Estimates, from a fitted model

For comparison, Na₃CoC₆S₁₂ has an ML-estimated fundamental band gap of 2.77 eV.